* β-Al<sub>1.25</sub>In<sub>0.5</sub>Ga<sub>0.25</sub>O<sub>3</sub>/β-Al<sub>0.5</sub>In<sub>0.25</sub>Ga<sub>1.25</sub>O<sub>3</sub> heterojunction grown on β-Al<sub>0.75</sub>Ga<sub>1.25</sub>O<sub>3</sub>(−201): an ML model of a dielectric-dependent hybrid + spin-orbit coupling (remark: this method failed a lab check) electron barrier from the first layer into the second -0.31 eV